Estimates, from a fitted model

Columns: ML-estimated lattice constant c [Å]; ML-estimated shear modulus [GPa]; ML-estimated melting point T_m [K]
YSn2Ru2 (I4/mmm): 11.5 45 1801
Cs2Zn3As4Si (I4/mmm): 13.6 21 1316
YCaAlS4 (I4/mmm): 10.1 28 1537
Li2Zn2Te3O9 (P63/m): 7.5 19 989
lanthanum scandium antimonide La0.4Sc1.6Sb (I4/mmm): 13.1 39 2121
barium calcium lithium germanide BaCa2Li2Ge2 (R-3m): 22.8 23 1244
neodymium cadmium silver phosphide NdCdAgP2 (P-3m1): 7.2 37 1348
barium lutetium tin oxide BaLuSn4O7 (P31c): 8.7 26 1401
PrPt2Cu9 intermetallic (P63/mmc): 7.2 45 1383
gadolinium cadmium silicide GdCd2Si2 (I4/mmm): 9.3 41 1282
ytterbium cobalt oxide YbCo3O2 (P6/mmm): 4.67 67 1729
SnS0.51Se1.49 (P-3m1): 7.6 20 909
neodymium nickel arsenide NdNi4As2 (P42/mnm): 4.16 61 1555
Cu2PrIr2 intermetallic (P-3m1): 8.3 43 1609
sodium barium magnesium germanide Na2BaMg2Ge2 (R-3m): 20.9 21 1072
LaAl4B2Ir (P4/mmm): 7.7 79 1857